Estimates, from a fitted model

Table. ML-estimated E_g [eV].
SrScCu0.2Ni0.8S3 = 1.47
CuSe3Ta (Pnma) = 0.79
Cu1.97Zn0.98Ge0.0855Sn0.0045Si0.93Se4 = 2.05
Fe3GdLu2O9 = 1.90
Fe1.01S0.6Se0.4 (P4/nmm) = 0.82
RbS4SbSi = 2.59
HoMnAsO = 0.97
K1.62Li0.18S (R-3m) = 2.81
Na0.02Ni0.98O (Fm-3m) = 3.88
Ba2Cu0.6Mn2.4As2O2 = 0.74
BiCoAsO5 = 2.76
ClH3O = 7.61
Ba0.61Cs0.39Fe2Se3 = 0.45
Y0.46Bi1.54S3 = 0.96
BiSeCl0.975I0.025 = 1.53
LiNb3O12Sb4 = 2.87
CrKP2Se6 = 1.26
Mg0.6Zn0.4O = 5.32
BaCa2H8Ni = 2.57
Sc0.5Y0.5Cu3Se3 = 0.75
Cs2I6Se = 1.30
AlO6SbSr2 = 4.39
La10S14O = 2.81
Cs3Sb2Cl0.45I8.55 = 1.99
Ag2SnTe3 = 0.23
Eu0.15Sr2.85SSe2 = 3.20
AgBaInTe3 = 1.25
AlSnPSe = 1.17
P4Pb9S15 = 2.03
Bi0.46Sb1.54Se2.55S0.45 = 0.98
Na2CdSnSe4 = 2.08
Ba2Ca3Sb3 = 1.40